compound & space group & method & electron-phonon resistivity at 300 K [μΩ·cm] \\
\hline
Y6V3Bi2N & I4/mmm & ML-r²SCAN & 131 \\